Surrogate-model predictions

| crystal | space group | system | functional | remark | result |
|---|---|---|---|---|---|
| HfZrO4 | Pc | As on Hf's site next to Sr on Hf's site, an ordered alloy | ML-estimated HSE06 | - | binding energy for As_Hf⁻³ + Sr_Hf⁻² -> (As_Hf–Sr_Hf)⁻⁵ (positive = bound) -0.46 eV |
| alpha-quartz SiO₂ | - | (Y_Si + Ca_Si) complex | surrogate HSE06 | shallow levels aren't counted | (0/-1) level relative to the valence band maximum 2.45 eV |